These calculated values have been blurred a little, so none is exact.

The approximate r2SCAN functional places the lowest energy found relative to the nearest-neighbour configuration for defects 4.74 Å apart in charge state 0 for the O(S)–O(S) center in tungstenite (WS2) (P63/mmc) at about 0.4 eV.
The approximate r2SCAN value of the lowest energy found relative to the nearest-neighbour configuration for defects 4.47 Å apart in charge state -1 for the N(O)–Si(Hf) center in ferroelectric orthorhombic HfO2 is 0.33 eV.
For reference, the approximate r2SCAN lowest energy found relative to the nearest-neighbour configuration for defects 4.3 Å apart in charge state +1 for the N(O)–V(O) center in m-ZrO2 is about 0.13 eV.
In approximate r2SCAN, the lowest energy found relative to the nearest-neighbour configuration for defects 4.54 Å apart in charge state 0 associated with the Cd(Ga)–S(N) center in GaN is 0.62 eV.
Approximate r2SCAN lowest energy found relative to the nearest-neighbour configuration for defects 3.35 Å apart in charge state +3 for the Sb(Ge)–V(O) center in argutite (GeO2): -0.95 eV.
Property: lowest energy found relative to the nearest-neighbour configuration for defects 5.68 Å apart in charge state -2; system: the Al(Ge)–Ga(Ge) center in Ge; approximate r2SCAN value: about -0.3 eV.
Within approximate r2SCAN, the lowest energy found relative to the nearest-neighbour configuration for defects 4.91 Å apart in charge state -2 for the V(O)–V(Zr) center in monoclinic ZrO2 comes to about 1.6 eV.
System: Cl on O's site next to F on O's site in α-Al2O3 (R-3c); functional: approximate r2SCAN; lowest energy found relative to the nearest-neighbour configuration for defects 3.79 Å apart in charge state +2: 0.5 eV.
In the case of the C(O)–Ga(Hf) center in ZrHfO4 (Pc, ordered arrangement of the alloy atoms), the lowest energy found relative to the nearest-neighbour configuration for defects 4.48 Å apart in charge state -3 from approximate r2SCAN is about 0.57 eV.
Density functional theory with approximate r2SCAN puts the lowest energy found relative to the nearest-neighbour configuration for defects 4.02 Å apart in charge state -1 for the N(O)–Ti(Hf) center in monoclinic HfO2 (P21/c) at about 0.4 eV.
Question: For the Ge(Zr)–N(O) center in m-ZrO2, what is the lowest energy found relative to the nearest-neighbour configuration for defects 4.4 Å apart in charge state -1 in approximate r2SCAN? Answer: 0.14 eV.
